Estimated by a model fitted to DFT

At the ML-r2SCAN level, the -1 state of mobile interstitial As in WSe2 (bulk 2H) shows an activation energy for migration of 1.1 eV.

According to ML-HSE06, a complex of N at an interstitial site and O on the Si sublattice at nearest-neighbour separation in 4H-SiC has a complex binding energy for total charge -1 of 2.53 eV.